amorphous Al-Sr-Zr-O (cation ratio Al:Sr:Zr = 81:14:5) | ML-r²SCAN with HSE06's shift (remark: a learned potential made the glass; this method failed a lab check) | refractive index at 633 nm 1.696
amorphous Si$_{22.2}$Al$_{12.2}$Y$_{3.8}$O$_{48.1}$N$_{13.6}$ | ML-r²SCAN with HSE06's shift (remark: a learned potential made the glass; this method failed a lab check) | refractive index at 633 nm 1.715
amorphous Ti-La-Ge-O (cation ratio Ti:La:Ge = 56:24:20) | ML-r²SCAN with HSE06's shift (remark: a learned potential made the glass; this method failed a lab check) | refractive index at 633 nm 2.148
amorphous Ga-Ge-W-O (cation ratio Ga:Ge:W = 54:33:13) | ML-r²SCAN with HSE06's shift (remark: a learned potential made the glass; this method failed a lab check) | refractive index at 633 nm 1.811
amorphous Zn-Ga-Si-Al-O (cation ratio Zn:Ga:Si:Al = 61:18:14:7) | ML-r²SCAN with HSE06's shift (remark: a learned potential made the glass; this method failed a lab check) | refractive index at 633 nm 1.847
amorphous Sn48W31Al21 oxide | ML-r²SCAN with HSE06's shift (remark: a learned potential made the glass; this method failed a lab check) | refractive index at 633 nm 1.942
amorphous Si-K-Li-O (cation ratio Si:K:Li = 64:33:3) | ML-r²SCAN with HSE06's shift (remark: a learned potential made the glass; this method failed a lab check) | refractive index at 633 nm 1.479
amorphous Al37La29Y26Ti8 oxide | ML-r²SCAN with HSE06's shift (remark: a learned potential made the glass; this method failed a lab check) | refractive index at 633 nm 1.931
amorphous B$_{30.2}$Bi$_{11.2}$O$_{51.6}$N$_{7}$ | ML-r²SCAN with HSE06's shift (remark: a learned potential made the glass; this method failed a lab check) | refractive index at 633 nm 1.887
amorphous Si-B-Y-O (cation ratio Si:B:Y = 64:18:18) | ML-r²SCAN with HSE06's shift (remark: a learned potential made the glass; this method failed a lab check) | refractive index at 633 nm 1.571
amorphous Y68In12Sn12Ga8 oxide | ML-r²SCAN with HSE06's shift (remark: a learned potential made the glass; this method failed a lab check) | refractive index at 633 nm 2.002
amorphous Zr-Si-Al-O (cation ratio Zr:Si:Al = 81:12:7) | ML-r²SCAN with HSE06's shift (remark: a learned potential made the glass; this method failed a lab check) | refractive index at 633 nm 2.092